# Machine-learning estimates (not simulated directly)

Crystal	Space group	Theory	Result
Na<sub>3</sub>Sc<sub>2</sub>HfSe<sub>6</sub>	C2/m	ML-r2SCAN+rVV10	plasma frequency 2.2 eV
Sc3Ag4Ge2	C2/m	ML-DFT-r2SCAN	plasma frequency 3.1 eV
Ca<sub>8</sub>Zn<sub>3</sub>CuPt<sub>12</sub>	P-43m	ML-DFT-r2SCAN	plasma frequency 3.7 eV
MnFe<sub>4</sub>Co<sub>6</sub>Si	Immm	ML-DFT-r2SCAN	plasma frequency 5.0 eV
LaPd<sub>3</sub>Ga	Cmcm	ML-DFT-r2SCAN	plasma frequency 3.7 eV
SnIr<sub>3</sub>Te<sub>5</sub>	P2/m	ML-DFT-r2SCAN	plasma frequency 2.6 eV
KSn<sub>2</sub>S<sub>4</sub>	F-43m	ML-DFT-r2SCAN	plasma frequency 2.4 eV
Hf<sub>3</sub>Ti<sub>3</sub>ZnRu<sub>4</sub>	Imma	ML-DFT-r2SCAN	plasma frequency 2.9 eV
Ca<sub>4</sub>La<sub>3</sub>Co<sub>4</sub>Sn	Pm	ML-DFT-r2SCAN	plasma frequency 1.2 eV
BaRhAl<sub>4</sub>	Pmma	ML-DFT-r2SCAN	plasma frequency 3.6 eV
Pd<sub>2</sub>SiAs	Cmcm	ML-DFT-r2SCAN	plasma frequency 5.0 eV
Y<sub>2</sub>InSi	Amm2	ML-DFT-r2SCAN	plasma frequency 3.2 eV
TaTcSb	F-43m	ML-DFT-r2SCAN	plasma frequency 4.7 eV
La<sub>4</sub>PSeAs<sub>2</sub>	P2/m	ML-r2SCAN+rVV10	plasma frequency 3.4 eV
Nb<sub>4</sub>AlFe<sub>15</sub>B<sub>33</sub>	Pbcm	ML-DFT-r2SCAN	plasma frequency 1.9 eV
ZrFe<sub>3</sub>Ge<sub>2</sub>	P6/mmm	ML-DFT-r2SCAN	plasma frequency 1.7 eV
NbSb	P6<sub>3</sub>/mmc	ML-DFT-r2SCAN	plasma frequency 3.0 eV
Pd<sub>8</sub>Zn<sub>2</sub>In	C2/m	ML-DFT-r2SCAN	plasma frequency 4.6 eV
ordered Zr<sub>4</sub>Al<sub>3.5</sub>In<sub>0.5</sub>Ni<sub>3</sub>	R-3m	ML-DFT-r2SCAN	plasma frequency 1.9 eV
Zr3Mn2Au	P4/mmm	ML-DFT-r2SCAN	plasma frequency 4.2 eV
Yb5Sc	R32	ML-DFT-r2SCAN	plasma frequency 1.6 eV
Mg3Zr2Cu4	P-3m1	ML-DFT-r2SCAN	plasma frequency 3.5 eV
Co2Ni4Os2C	P4/mmm	ML-DFT-r2SCAN	plasma frequency 3.3 eV
Sc<sub>5</sub>SbS<sub>4</sub>	R-3m	ML-DFT-r2SCAN	Drude plasma frequency calculated with r2SCAN 3.8 eV
V3Pd21In8	Fm-3m	ML-DFT-r2SCAN	plasma frequency 2.4 eV
Hf<sub>10</sub>Nb<sub>5</sub>Te<sub>5</sub>W<sub>4</sub>	Cmm2	ML-DFT-r2SCAN	plasma frequency 2.6 eV
SrAuAl<sub>4</sub>	Cmcm	ML-DFT-r2SCAN	plasma frequency 4.6 eV
Ba<sub>36</sub>Ca<sub>2</sub>In<sub>3</sub>Cu<sub>18</sub>Si	Amm2	ML-DFT-r2SCAN	plasma frequency 1.2 eV
Mg<sub>9</sub>Ta<sub>3</sub>Mn<sub>4</sub>N<sub>16</sub>	Pmn2<sub>1</sub>	ML-DFT-r2SCAN	plasma frequency 0.9 eV
CrRh<sub>2</sub>Pt<sub>8</sub>	C2/m	ML-DFT-r2SCAN	plasma frequency 4.0 eV
Sc<sub>6</sub>Co<sub>5</sub>Ru	Cmmm	ML-DFT-r2SCAN	plasma frequency 3.7 eV
Ba<sub>6</sub>Ag<sub>2</sub>IrN<sub>3</sub>	P2<sub>1</sub>/m	ML-DFT-r2SCAN	plasma frequency 1.5 eV